{"formula": "BaMn2HgGe2Se8", "sg": "P-1", "xc": "ML-r²SCAN+rVV10 and r²SCAN", "strongest infrared line's intensity [km/mol]": 342}
{"formula": "CaAu2F8", "sg": "P4/mcc", "xc": "ML-DFT (r2SCAN)", "strongest infrared line's intensity [km/mol]": 696}